ML estimates for possibly hypothetical materials (not first-principles results).

According to ML-r2SCAN, hexagonal Ca₂LuTaO₆ (#169) has a CB1–CB2 separation of 0.04 eV.
According to ML-r²SCAN+rVV10, PtC10N2H8Br2F2 (P-1) has a CB1–CB2 separation of 0.39 eV.
According to ML-r2SCAN, CsDyW2O8 (P2/c) has a CB1–CB2 separation of 0.02 eV.
At the ML-r²SCAN+rVV10 level, rhombohedral ordered K₀.₂₅RbLi₀.₇₅CeBr₆ (#146) shows a CB1–CB2 separation of 0.02 eV.
At the ML-r²SCAN+rVV10 level, monoclinic C₆Br₂F₄ (#14) shows a CB1–CB2 separation of 0.04 eV.
According to ML-r2SCAN, trigonal RbNaSeO₃ (#164) has a CB1–CB2 separation of 0.60 eV.
At the ML-r2SCAN level, tetragonal BaFeAsF (#129) shows a CB1–CB2 separation of 0.31 eV.
According to ML-r2SCAN, trigonal K₂ZnV₂O₇ (#164) has a CB1–CB2 separation of 0.02 eV.
At the ML-r2SCAN level, monoclinic Mg₃AsN (#14) shows a CB1–CB2 separation of 0.14 eV.
At the ML-r2SCAN level, orthorhombic AlF₃ (#36) shows a CB1–CB2 separation of 2.78 eV.
At the ML-r²SCAN+rVV10 level, triclinic C₁₆H₁₂FMnOs₂O₃S (#2) shows a CB1–CB2 separation of 0.02 eV.
At the ML-r2SCAN level, rhombohedral La₂Re₆S₁₁ (#167) shows a CB1–CB2 separation of 0.00 eV.
At the ML-r²SCAN+rVV10 level, In2Sn3Br8 (C2/m) shows a CB1–CB2 separation of 0.29 eV.
According to ML-r²SCAN+rVV10, C14H12AtClN2O4 (P21) has a CB1–CB2 separation of 0.00 eV.
At the ML-r²SCAN+rVV10 level, KSrTaS4 (P21/m) shows a CB1–CB2 separation of 0.15 eV.
According to ML-r²SCAN+rVV10, monoclinic BiZn₃O₃F₅ (#11) has a CB1–CB2 separation of 2.26 eV.
At the ML-r2SCAN level, SrAg2O4 (I41/a) shows a CB1–CB2 separation of 0.21 eV.
According to ML-r²SCAN+rVV10, LaAtI2 (P21/m) has a CB1–CB2 separation of 0.04 eV.
According to ML-r²SCAN+rVV10, orthorhombic TlAgHg₂Br₄ (#23) has a CB1–CB2 separation of 0.69 eV.
According to ML-r2SCAN, BaPaTaSe3O12 (P4/mmm) has a CB1–CB2 separation of 0.01 eV.
At the ML-r²SCAN+rVV10 level, triclinic Ba₃La₂HgC₂S₁₀ (#2) shows a CB1–CB2 separation of 0.16 eV.
According to ML-r2SCAN, hexagonal Ac(SH)₃ (#176) has a CB1–CB2 separation of 0.38 eV.
At the ML-r²SCAN+rVV10 level, monoclinic Sr(XeF₂)₃(PF₆)₂ (#12) shows a CB1–CB2 separation of 0.16 eV.
According to ML-r2SCAN, rhombohedral NaAuH₂ (#166) has a CB1–CB2 separation of 2.58 eV.